Estimates for ideal, clean interfaces

We ran ML-r2SCAN+rVV10 on the RbDyO₂(0001)/CsGeI₃(112̄0) interface and found that its ideal work of separation (W_sep) is 0.26 J/m².
We ran ML-r2SCAN+rVV10 on P6/mmm HfB2(0001) on Pnma BaCO3(001) (remark: this method failed a lab check: work of separation) and found that its ideal work of separation (W_sep) is 0.94 J/m².
We ran ML-r2SCAN+rVV10 on the Ta₃Al₂C(110)/BaMoO₃(110) interface and found that its ideal work of separation (W_sep) is 2.63 J/m².
When the MgMoN₂(0001)/Ba₂TiSi₂O₈(100) interface is calculated with ML-r2SCAN+rVV10, the ideal work of separation (W_sep) is 1.59 J/m².